Within ML-r²SCAN+rVV10, F-43m ZnTe(100) on P42/mmc PtS(101) (remark: this method failed a lab check) is found to have a separation work of 1.0 J m-2.